Machine-learning estimates, not calculations

| formula | functional | remark | result |
|---|---|---|---|
| Zr(0001)/TaIr3(111) | ML-r2SCAN+rVV10 | - | interface separation energy 5.22 J m⁻² |
| V2B3(010)/rhombohedral BaTiO3(11-20) | ML-r2SCAN+rVV10 | this method failed a lab check: work of separation | interface separation energy 1.91 J m⁻² |
| NiAl(110)/AlF3(11-20) | ML-r2SCAN+rVV10 | this method failed a lab check: work of separation | interface separation energy 0.62 J m⁻² |
| In(101)/Sr3Sn2O7(100) | ML-r2SCAN+rVV10 | this method failed a lab check: work of separation | interface separation energy 0.75 J m⁻² |
| R-3m Sb(0001) on Pnnm CrB4(101) | ML-r2SCAN+rVV10 | - | interface separation energy 1.25 J m⁻² |
| Pb(001)–YAlO3(001) interface | ML-r2SCAN+rVV10 | this method failed a lab check: a work of adhesion's change between two substrates | work of interfacial separation per unit area 0.5 J m⁻² |
| Fm-3m Rb2O(111) on P4/nmm AgLaOS(102) | ML-r2SCAN+rVV10 | - | interface separation energy 0.51 J m⁻² |
| AlNbO4(110)/CuGaS2(101) | ML-r2SCAN+rVV10 | - | interface separation energy 0.49 J m⁻² |
| SiTe2(10-10)/SrAgP(0001) | ML-r2SCAN+rVV10 | this method failed a lab check: work of separation | interface separation energy 1.13 J m⁻² |
| Ag3Sn(001)/NiS(10-11) | ML-r2SCAN+rVV10 | - | interface separation energy 1.39 J m⁻² |
| Ta2Ni(110)/CaBr2(100) | ML-r2SCAN+rVV10 | this method failed a lab check: work of separation | interface separation energy 1.15 J m⁻² |
| WB(001)/ZnCl2(010) | ML-r2SCAN+rVV10 | this method failed a lab check: work of separation | interface separation energy 0.88 J m⁻² |